ML-hybrid DFT (HSE06) gives VPO5 (10-10) in No. 176 (from the bulk band edges) an ionization potential of 10.14 eV. ML-DFT (r2SCAN) gives Ga2CBr2 (0001) in No. 164 (from the bulk band edges) an ionization potential of 5.83 eV. ML-hybrid DFT (HSE06) predicts that elpasolite Cs2KGaF6 (111) (from the bulk band edges) has an ionization potential of 7.15 eV. ML-hybrid DFT (HSE06) gives Na2GeO3 (100) in No. 36 (from the bulk band edges) an ionization potential of 5.86 eV. ML-DFT (r2SCAN) gives K3CdH5 (101) in No. 140 (from the bulk band edges) an ionization potential of 4.64 eV. ML-hybrid DFT (HSE06) predicts that Ga2GeTeSe2 (11-20) in No. 157 (from the bulk band edges) has an ionization potential of 5.21 eV. ML-r2SCAN+rVV10 predicts that the (1-10) surface of Zr3AlBi2O9F3 in P-1 (from the bulk band edges) has an ionization potential of 6.72 eV. ML-hybrid DFT (HSE06) predicts that Cd3CaO4 (102) in No. 47 (from the bulk band edges) has an ionization potential of 5.24 eV. ML-hybrid DFT (HSE06) predicts that Ba4Hf3O10 (001) in No. 139 (from the bulk band edges) has an ionization potential of 4.66 eV. ML-hybrid DFT (HSE06) predicts that BaZn2V2O8 (01-12) in No. 148 (from the bulk band edges) has an ionization potential of 8.05 eV. ML-DFT (r2SCAN) gives Ca3Al2O6 (001) in No. 139 (from the bulk band edges) an ionization potential of 4.43 eV. ML-r2SCAN+rVV10 predicts that Ca3Hf2S7 (001) in No. 139 (from the bulk band edges) has an ionization potential of 5.20 eV. ML-hybrid DFT (HSE06) predicts that CaCrP2O7 (001) in No. 2 (from the bulk band edges) has an ionization potential of 6.44 eV. ML-r2SCAN+rVV10 gives K4Ge2OCl10 (51-2) in No. 8 (from the bulk band edges) an ionization potential of 7.10 eV. ML-hybrid DFT (HSE06) gives RbLi6BiO6 (0001) in No. 166 (from the bulk band edges) an ionization potential of 3.77 eV. ML-DFT (r2SCAN) gives the (10-11) surface of Na2Co3Fe3Se6 in P3 (from the bulk band edges) an ionization potential of 4.84 eV. ML-hybrid DFT (HSE06) gives Rb4Si3CS4N4 (010) in No. 7 (from the bulk band edges) an ionization potential of 4.53 eV. ML-hybrid DFT (HSE06) gives ZnAl2GeAs4 (101) in No. 111 (from the bulk band edges) an ionization potential of 5.21 eV. ML-hybrid DFT (HSE06) gives the (010) surface of K2Er(CO4)2·6H2O in P21/c (from the bulk band edges) (remark: 4f levels left out) an ionization potential of 7.02 eV. ML-hybrid DFT (HSE06) gives the (100) surface of Sr3Sn2O7 in I4/mmm (from the bulk band edges) an ionization potential of 5.60 eV. ML-hybrid DFT (HSE06) predicts that B2As (11-2) in No. 12 (from the bulk band edges) has an ionization potential of 5.86 eV. ML-r2SCAN+rVV10 gives CsTl2Br5 (101) in No. 52 (from the bulk band edges) an ionization potential of 6.34 eV. ML-hybrid DFT (HSE06) gives Y2AlAsPtO9 (111) in No. 4 (from the bulk band edges) an ionization potential of 7.32 eV. ML-hybrid DFT (HSE06) predicts that SrAl2ZnO5 (015) in No. 71 (from the bulk band edges) has an ionization potential of 6.46 eV.